Values estimated by a neural network for known or invented materials (not simulated directly):

formula, symmetry, system, method, remark, result
yttrium indium nitride (YInN₂), Pna2₁, (110) surface, ML-DFT (r2SCAN), -, surface energy 1.42 J/m2
RhGeTe, Pbca, I on Te's site, ML-hybrid DFT (HSE06), further charges may be stable, transition level above valence band (+1/0) 0.62 eV
barium hafnium sulfide (Ba₆Hf₅S₁₆), I4/mmm, -, ML-r2SCAN and r2SCAN+rVV10, -, electronic permittivity 7.20
SiAs₄Te₇, P-3m1, "Vac(Te) center, in the growth that favours it most", ML-r2SCAN+rVV10 with HSE06 band edges, further charges may be stable, formation energy with Fermi level in mid gap 1.04 eV